Neural-network predictions (not first-principles results):

Calculations on a Ba3Zr gate on a-SiO2 with ML-DFT-r2SCAN (remark: a learned potential made the glass) yield an unrelaxed work of separation of 2.95 J/m2.
Calculations on Y3Ta on amorphous ZrO2 with ML-DFT-r2SCAN (remark: a learned potential made the glass) yield an unrelaxed work of separation of 4.51 J/m2.
With ML-DFT-r2SCAN, we obtain for a Ga3Pt gate on a-HfSiO4 (remark: a learned potential made the glass) an unrelaxed work of separation of 0.43 J/m2.
Calculations on a Ba3Ti gate on a-SiO2 with ML-DFT-r2SCAN (remark: a learned potential made the glass) yield an unrelaxed work of separation of 3.00 J/m2.
Calculations on largely disordered BaW on amorphous Al2O3 with ML-DFT-r2SCAN (remark: a learned potential made the glass) yield an unrelaxed work of separation of 2.63 J/m2.
Calculations on a crystalline Be gate on a-SiO2 with ML-DFT-r2SCAN (remark: a learned potential made the glass) yield an unrelaxed work of separation of 1.13 J/m2.
Calculations on Sc3Cd on amorphous SiO2 with ML-DFT-r2SCAN (remark: a learned potential made the glass) yield an unrelaxed work of separation of 2.91 J/m2.
Calculations on a crystalline TiMo gate on a-ZrO2 with ML-DFT-r2SCAN (remark: a learned potential made the glass) yield an unrelaxed work of separation of 3.90 J/m2.
Calculations on a Ni3La gate on a-HfSiO4, with 4.5 O/nm² at the interface with ML-DFT-r2SCAN (remark: a learned potential made the glass) yield an unrelaxed work of separation of 1.99 J/m2.
Calculations on crystalline Mo3Ta on amorphous HfO2 with 4.5 O/nm² between them with ML-DFT-r2SCAN (remark: a learned potential made the glass) yield an unrelaxed work of separation of 2.98 J/m2.
Calculations on a crystalline TiAlC2 gate on a-ZrO2 with ML-DFT-r2SCAN (remark: a learned potential made the glass) yield an unrelaxed work of separation of 3.73 J/m2.
With ML-DFT-r2SCAN, we obtain for a Fe3Al gate on a-ZrO2 (remark: a learned potential made the glass) an unrelaxed work of separation of 2.31 J/m2.